# A fitted model's guesses

With ML-r²SCAN+rVV10 with HSE06 band edges, we obtain for the Ag2BaGeS4(110)/Se(10-10) heterojunction a valence-band offset (Ag2BaGeS4 minus Se) of 0.7 eV. With ML-DFT (r2SCAN), we obtain for CuGa4Sc (space group I4/mmm) an estimated band gap of 0.0 eV. Calculations on O4Zr3 (space group P2/m) with ML-DFT (r2SCAN) yield an estimated band gap of 0.0 eV. With ML-r²SCAN with HSE06 band edges, we obtain for Sc3RuC4 in contact with AlGaN2(0001) (remark: this method failed a lab check) an electron Schottky barrier of 1.1 eV.